Estimated by a model fitted to DFT

At the estimated r²SCAN+rVV10 level, F-43m InSb(110) on P4/nmm SmSF(001) shows a W_sep of 0.34 J m⁻².
According to estimated r²SCAN+rVV10, Pm-3m LaMg(100) on I41/a SrWO4(001) (remark: this method failed a lab check: work of separation) has a W_sep of 2.21 J m⁻².
According to estimated r²SCAN+rVV10, Cmce BaB2Se6(001) on F-43m TmNiSb(110) has a W_sep of 1.14 J m⁻².
At the estimated r²SCAN+rVV10 level, rhombohedral La₄Ti₃O₁₂(101̄4) covered by tetragonal YSi₂(001) (remark: this method failed a lab check: work of separation) shows a W_sep of 0.95 J m⁻².
At the estimated r²SCAN+rVV10 level, tetragonal K₂PtCl₄(001) covered by cubic Rh(100) (remark: this method failed a lab check: work of separation) shows a W_sep of 0.33 J m⁻².
At the estimated r²SCAN+rVV10 level, orthorhombic Co₂Si(101) covered by trigonal Ta₂C(0001) shows a W_sep of 5.82 J m⁻².
According to estimated r²SCAN+rVV10, tetragonal Sr₄As₂O(001) covered by cubic Fe₃Si(111) (remark: this method failed a lab check: work of separation) has a W_sep of 1.66 J m⁻².
According to estimated r²SCAN+rVV10, cubic MgO(100) covered by orthorhombic Sb₂Se₃(101) has a W_sep of 0.29 J m⁻².
At the estimated r²SCAN+rVV10 level, R-3m Sr2NI(0001) on P-3m1 AgScSe2(10-10) shows a W_sep of 0.98 J m⁻².
At the estimated r²SCAN+rVV10 level, cubic La(100) covered by cubic ScAl₃(100) shows a W_sep of 2.38 J m⁻².
At the estimated r²SCAN+rVV10 level, Pm-3m NdHg(110) on P4/nmm BiOBr(001) (remark: this method failed a lab check: work of separation) shows a W_sep of 0.75 J m⁻².
According to estimated r²SCAN+rVV10, cubic InAs(100) covered by cubic V(110) (remark: this method failed a lab check: work of separation) has a W_sep of 2.9 J m⁻².
At the estimated r²SCAN+rVV10 level, cubic Pt(111) covered by tetragonal SrNb₄O₆(001) shows a W_sep of 2.32 J m⁻².
According to estimated r²SCAN+rVV10, orthorhombic Nb₂C(100) covered by hexagonal Ti₅Si₃(101̄0) has a W_sep of 4.17 J m⁻².
At the estimated r²SCAN+rVV10 level, cubic ThN(100) covered by orthorhombic ZrSi(010) shows a W_sep of 2.11 J m⁻².
According to estimated r²SCAN+rVV10, monoclinic SrGa₄O₇(100) covered by tetragonal GeO₂(100) has a W_sep of 1.38 J m⁻².
According to estimated r²SCAN+rVV10, SiC(110) [F4̄3m] covered by cubic Cu(100) (remark: this method failed a lab check: work of separation) has a W_sep of 2.88 J m⁻².
According to estimated r²SCAN+rVV10, monoclinic ScTaO₄(010) covered by cubic ScPt(110) (remark: this method failed a lab check: work of separation) has a W_sep of 1.5 J m⁻².
At the estimated r²SCAN+rVV10 level, TaN(101̄0) [P6̄2m] covered by cubic Pb(100) shows a W_sep of 2.05 J m⁻².
According to estimated r²SCAN+rVV10, rhombohedral RbErO₂(101̄4) covered by cubic LuRh₂(110) (remark: this method failed a lab check: work of separation) has a W_sep of 1.4 J m⁻².
According to estimated r²SCAN+rVV10, a Hf(0001) coating on monazite-type LaPO₄(001) (remark: this method failed a lab check: a work of adhesion's change between two substrates) has a W_sep of 1.39 J m⁻².
At the estimated r²SCAN+rVV10 level, tetragonal BaTe₃(100) covered by tetragonal CuAl₂(101) (remark: this method failed a lab check: work of separation) shows a W_sep of 1.25 J m⁻².
At the estimated r²SCAN+rVV10 level, Imma BaPbO3(100) on I-42d ZnSnAs2(110) shows a W_sep of 2.28 J m⁻².
According to estimated r²SCAN+rVV10, trigonal AlAsO₄(0001) covered by cubic DyH₂(111) (remark: this method failed a lab check: work of separation) has a W_sep of 2.16 J m⁻².
According to estimated r²SCAN+rVV10, a Ce(111) coating on thortveitite-type Sc₂Si₂O₇(110) (remark: this method failed a lab check: a work of adhesion's change between two substrates) has a W_sep of 1.3 J m⁻².
At the estimated r²SCAN+rVV10 level, Ni(001) on V-ended V3Si(001) (A15 structure) (remark: this method has passed no lab check, and failed one on pairs that react) shows a W_sep of 5.02 J m⁻².
At the estimated r²SCAN+rVV10 level, P4/nmm LaCuOSe(101) on Pnma BaCu2S2(001) shows a W_sep of 1.4 J m⁻².
According to estimated r²SCAN+rVV10, cubic V(100) covered by tetragonal V₃B₂(100) has a W_sep of 5.82 J m⁻².
According to estimated r²SCAN+rVV10, orthorhombic NdBO₃(100) covered by cubic YbIn(100) (remark: this method failed a lab check: work of separation) has a W_sep of 1.56 J m⁻².
At the estimated r²SCAN+rVV10 level, I4/mcm Ir3Si(001) on Pm-3m ScPd3(110) shows a W_sep of 3.8 J m⁻².
According to estimated r²SCAN+rVV10, Mg(0001) on SiC(110) (zinc blende structure) (remark: this method failed its lab check) has a W_sep of 2.2 J m⁻².
At the estimated r²SCAN+rVV10 level, P63/mcm Zr5Al3C(0001) on F-43m GaAs(111)A (remark: this method failed a lab check: work of separation) shows a W_sep of 2.87 J m⁻².